Estimates, from a fitted model

compound | ML-estimated lattice parameter a [ångströms]
MgMnIO3F2 (space group P63/m): 5.97
SrZnSi (space group P63/mmc): 4.28
tetragonal SrFe2Ge2 (space group I4/mmm, tetragonal): 4.11
hexagonal Cd0.9672Bi0.0391Sb0.0025Se0.9912 (space group P6_3mc, hexagonal): 4.43
cubic NaPSrO4 (space group Fd-3m, cubic): 7.7
As3Eu2NaO11 (space group Pn-3): 9.7
rhombohedral Sr3CoRhO6 (space group R-3c, rhombohedral): 10.0
cubic SnAgRhSe4 (space group Fd-3m, cubic): 11.3
tetragonal Pb0.62Bi1.38Pd (space group I4/mcm, tetragonal): 6.6
rhombohedral K0.2Rb2.8Sb2Au3 (space group R-3m, rhombohedral): 6.7
tetragonal Ce3Si (space group P4_2/n, tetragonal): 7.5
Mg2Ag6P5 (space group I4/mmm): 5.01
cubic Yb2Te2O7 (space group Fd-3m, cubic): 9.8
cubic PrSnAu2 (space group Fm-3m, cubic): 7.0
rhombohedral La2Ni17 (space group R-3m, rhombohedral): 5.87
cubic K0.96Li0.04TaO3 (space group Pm-3m, cubic): 3.99
Ba3YInS6 (space group R-3c): 12.5
Mn2CdC (space group P63/mmc): 3.17
NbMoZn4 (space group P-3m1): 5.21
rhombohedral Ho0.9Y0.1Al3Sc4O12 (space group R32, rhombohedral): 8.8
hexagonal Fe12Sc2Si7 (space group P-6, hexagonal): 7.1
hexagonal Sr3CoSn2O9 (space group P6_3/mmc, hexagonal): 4.99
tetragonal LuGa2Ni5 (space group I4/mmm, tetragonal): 4.58
Si0.47Ge0.53 (space group Fd-3m): 5.56